Task: estimate the ML-r²SCAN+rVV10 result for 1L-BiOBr in contact with Pd (100).
Answer: unrelaxed work of separation 0.80 J/m²

Task: estimate the ML-r²SCAN+rVV10 with HSE06 band edges result for Y2SiO5 (001) covered by Pt (111).
Answer: electron barrier 4.21 eV

Q: What does ML-r²SCAN+rVV10 with HSE06 band edges give for quartz-structured SiO2 (0001) covered by CuPd (110)?
A: The electron barrier is 2.61 eV.

Q: What does ML-HSE06 give for AlSO4F (No. 15)?
A: The predicted band gap is 8.51 eV.

Task: estimate the ML-HSE06 result for NaLiMg2P2 (F-43m).
Answer: electronic permittivity 6.03

Q: What does ML-r2SCAN give for CdS (0001) with an IrSi overlayer?
A: The interface energy is 1.48 J/m².

Task: estimate the ML-r²SCAN+rVV10 with HSE06 band edges result for P63mc InN(10-10) on R-3 BaSnF6(01-12), fit 3.
Answer: valence offset (film less substrate) 4.98 eV

Task: estimate the ML-r²SCAN+rVV10 result for Co(0001) on LiTaO3(11−20) (lithium niobate structure) (remark: this method failed a lab check).
Answer: work of separation 1.48 J/m²